These calculated values have been blurred a little, so none is exact.

The lowest obtained energy ΔE_min at 4.56 Å defect spacing and charge 0, measured from the closest-pair configuration that approximate r²SCAN assigns to Al on Zn's site next to Na on Zn's site in wurtzite ZnO (P63mc) is about -0.03 eV.
The conduction-band edge of MgTe above that of LaOS that approximate r2SCAN+rVV10 with HSE06 band edges assigns to P63mc MgTe(10-10) on Cmce LaOS(110) is about -0.09 eV.
For the F-In pair (F_O–In_Hf) in monoclinic HfO2 (P2_1/c), approximate r²SCAN gives the lowest obtained energy ΔE_min at 4.87 Å defect spacing and charge 0, measured from the closest-pair configuration as about 0.30 eV.
As for vacancy-mediated vanadium diffusion on the Ta sublattice in Ta (Im-3m, bcc), the vacancy formation energy (VFE) with approximate r²SCAN comes out at about 2.48 eV.
Applied to the C-H pair (C_O–H_i) in monoclinic HfO2 (P2_1/c) (remark: C_O–H_i(+5) may not be converged), approximate r²SCAN gives the binding energy Eb (isolated defects minus complex) for C_O^•••• + H_i^• ⇌ (C_O–H_i)^••••• as -0.3 eV.
Turning to the La-Zr pair (La_Al–Zr_Al) in sapphire (Al2O3), the approximate PBE0 binding energy Eb (isolated defects minus complex) for La_Al^× + Zr_Al^• ⇌ (La_Al–Zr_Al)^• amounts to about 0.49 eV.
Method: approximate HSE06; property: trap level Et − Ev (0/2-); structure: the Nb-vacancy pair (Nb_Sn–V_Sn) in rutile SnO2 (P4_2/mnm) (remark: the host may rearrange around Nb_Sn–v_Sn(0); Nb_Sn–v_Sn can rearrange into a lower defect); value: 1.9 eV.
The approximate r²SCAN data give the rigid work of separation for the Zn3Al/amorphous ZrO2 interface (remark: a learned potential made the glass) as 1.05 J/m2.
According to approximate r²SCAN, the grain boundary segregation free energy for Ti alloyed with N (T = 800 K) equals about -0.05 eV.
Going by approximate r²SCAN, the activation energy for diffusion (Ea) for diffusion of the Ag_Ni-V_Ni complex in Ni (Fm-3m, fcc) should be 2.39 eV.
The short answer is that the approximate r²SCAN maximum saddle-point energy of jumps in which the solute moves for diffusion of the W_Co-V_Co complex in Co (P6_3/mmc, hcp) is 1.03 eV.
The approximate HSE06 prediction for the binding energy Eb (isolated defects minus complex) for Cd_Ga′ + Be_i^•• ⇌ (Cd_Ga–Be_i)^• of the Cd-Be pair (Cd_Ga–Be_i) in hexagonal GaN is about 1.2 eV.
Approximate HSE06 binding energy Eb (isolated defects minus complex) for neutral defects for the Mg-Sr pair (Mg_Hf–Sr_Hf) in ferroelectric orthorhombic HfO2 (remark: the host may rearrange around Mg_Hf–Sr_Hf(0); the host may rearrange around Mg_Hf(0)): about 1.83 eV.
For the binding energy Eb (isolated defects minus complex) for Si_Al^• + Ti_Al′ ⇌ (Si_Al–Ti_Al)^× of the Si-Ti pair (Si_Al–Ti_Al) in alpha-Al2O3 (R-3c), approximate r²SCAN yields 0.2 eV.
Approximate r²SCAN predicts the binding energy Eb (isolated defects minus complex) for Cl_O^× + V_O^× ⇌ (Cl_O–V_O)^× for Cl on O's site next to a vacancy of O in monoclinic ZrO2 (P21/c) to be about 0.16 eV.
